formula & symmetry & case & method & remark & result \\
\hline
NbLaMg2N4 & Pmn2_1 & - & ML-DFT-r2SCAN & without LO-TO splitting & highest optical phonon frequency at Γ 804 1/cm \\
melt-quenched amorphous Al0.64B0.18Si0.18O0.698N0.595 & - & - & ML-r2SCAN+rVV10 & a learned potential made the glass & tensile modulus 173 GPa \\
melt-quenched amorphous 69HfO2-14.9Ta2O5-16.1TiO2 (mol%) & - & - & ML-DFT-r2SCAN & a learned potential made the glass & static k value 19.9 \\
Ir4Mg7Y3 & C2/m & - & ML-DFT-r2SCAN & - & plasma energy ħω_p 3.16 eV \\
Ca3NF3 & Pm-3m & - & ML-DFT-r2SCAN & without LO-TO splitting & highest optical phonon frequency at Γ 375 1/cm \\
Ti4PdIn & P4/mmm & (113) surface & ML-DFT-r2SCAN & - & work function 4.13 eV \\
TiS2 & P-3m1 & Zn_Ti center, in the growth that favours it most & ML-r2SCAN+rVV10 with HSE06 band edges & further charges may be stable & formation energy for E_F in the middle of the band gap 1.55 eV \\
AlZn2AgSe4 & I-42m & - & ML-DFT-r2SCAN & - & Tr(κ_L)/3 of the isotopically pure material at 300 K (BTE, r2SCAN functional) 3.24 W m⁻¹ K⁻¹ \\
In0.6875Al0.3125As/Al0.9375Ga0.0625Sb on In0.125Al0.875Sb(001) & - & - & ML-HSE06 with spin–orbit coupling & this method failed a lab check & conduction band step from In0.6875Al0.3125As to Al0.9375Ga0.0625Sb 1.09 eV \\
LaCo3B & Imma & - & ML-DFT-r2SCAN & - & predicted energy gap 0.00 eV \\
I4/mmm Rb2HgO2(001) on Pm-3m RbCaF3(100) & - & - & ML-r2SCAN+rVV10 & this method failed a lab check & W_sep 0.81 J/m2 \\
AuBiCr7Rb3O14 & P-1 & - & ML-DFT-r2SCAN & - & electron band mass 4.8 m₀ \\
BaTl4Se7 & P42_12 & Tl_i center, in the growth that favours it most & ML-r2SCAN with HSE06 band edges & further charges may be stable & formation energy for E_F in the middle of the band gap 0.39 eV \\
Sb2S3 & P-1 & Bi_S center, in the growth that favours it most & ML-r2SCAN+rVV10 with HSE06 band edges & further charges may be stable & formation energy for E_F in the middle of the band gap 1.36 eV \\
SrPdS2 & Cmcm & - & ML-r2SCAN and r2SCAN+rVV10 & - & ε(0) 15.7 \\
amorphous Ni67B21W12 & - & - & ML-DFT-r2SCAN & a learned potential made the glass; the modulus is about 15% above a fully relaxed glass's & tensile modulus 157 GPa \\
Rb2Li2ZrS2O2 & C2/m & - & ML-DFT-r2SCAN & - & ε_∞ (r2SCAN) 3.50 \\
PtAl5Co4 & Amm2 & - & ML-DFT-r2SCAN & - & predicted energy gap 0.00 eV \\
Be3Ba electrode on amorphous HfSiO4 & - & - & ML-DFT-r2SCAN & a learned potential made the glass & work per unit area to separate the interface without relaxation 2.06 J/m2 \\
Ti4AlBe3O7 & P3 & - & ML-DFT-PBEsol & - & rigidity modulus 114 GPa \\
film of Mg (0001) on tetragonal BaTiO3 (100) & - & - & ML-r2SCAN+rVV10 with HSE06 band edges & this method failed a lab check & n-type SBH 0.05 eV \\
amorphous Si40Al25Ca18B17 oxide & - & - & ML-r2SCAN with HSE06's shift & a learned potential made the glass; this method failed a lab check & predicted optical gap E_opt from Tauc extrapolation 6.76 eV \\
amorphous Sb22As9Se69 & - & - & ML-r2SCAN+rVV10 & a learned potential made the glass & gravimetric density 4.88 g/cm³ \\
MoSi3 on amorphous HfO2 & - & - & ML-DFT-r2SCAN & a learned potential made the glass & work per unit area to separate the interface without relaxation 1.72 J/m2 \\
SrP2TeS8 & C2/m & - & ML-DFT-r2SCAN & - & predicted energy gap 1.50 eV \\
HgTe & P3121 & (10-14) surface & ML-RPBE & - & E_ads(C) from RPBE 4.79 eV \\
Al6Ti4O15 & Pbcn & - & ML-r2SCAN+U & - & electron band mass 13.3 m₀ \\
melt-quenched amorphous Ge12Sb14Se69S5 & - & - & ML-r2SCAN with HSE06's shift & a learned potential made the glass; this method failed a lab check & predicted optical gap E_opt from Tauc extrapolation 1.52 eV \\
CrSbS & P2_13 & - & ML-r2SCAN+rVV10 & - & Tr(κ_L)/3 of the isotopically pure material at 300 K (BTE, r2SCAN functional) 15.6 W m⁻¹ K⁻¹ \\
Co3Fe9Ga4Al3 & P2/m & - & ML-DFT-r2SCAN & - & predicted energy gap 0.00 eV \\
MgSe2 & Pa-3 & F_Se center & ML-DFT-HSE06 & further charges may be stable & (+1/0) charge transition level above the VBM 0.27 eV \\
amorphous Hf52In31Zr10Ga7 oxide & - & - & ML-r2SCAN+rVV10 & a learned potential made the glass & per-atom formation energy -3.06 eV atom⁻¹ \\